ML-r2SCAN+rVV10 and r2SCAN predicts that CaYAgSe3 [Cmcm] has a highest infrared-active longitudinal optical mode frequency of 231 cm-1. ML-r2SCAN+U and HSE06 gives Mn2FeWS6 [P1] a highest infrared-active longitudinal optical mode frequency of 411 cm-1. ML-r2SCAN+rVV10 and r2SCAN gives In2Se5 [Cc] a highest infrared-active longitudinal optical mode frequency of 257 cm-1. ML-r²SCAN predicts that Rb3La2AuS4 [P2_1/c] has a highest infrared-active longitudinal optical mode frequency of 276 cm-1.